ML estimates for known or invented materials (not first-principles results)

ML-r2SCAN+U run on K₂Co(SeO₃)₂ in C2/m, No. 12 finished: hole effective mass = 12.8 m_0
ML-r2SCAN run on TiPb₈Zr₇O₃₂ in Cmm2, No. 35 finished: estimated band gap = 1.51 eV
ML-r2SCAN+rVV10 with HSE06 band edges run on Bi2Se3 in C2/m, P on Se's site, in the growth that favours it most (remark: further charges may be stable) finished: midgap formation energy = 1.04 eV
ML-r2SCAN run on L21-Ni₂TiAl, neutral Ni vacancy, Ni-rich conditions finished: formation energy = 1.08 eV